Estimates for ideal, clean interfaces

LaS (100)/Ba5Ta4O15 (0001) interface by ML-predicted r2SCAN+rVV10 (remark: this method failed a lab check: work of separation) → interface separation energy 0.83 J/m^2
Cmc21 BaMgF4(010) on Fd-3m Ge(100) by ML-predicted r2SCAN+rVV10 → interface separation energy 0.35 J/m^2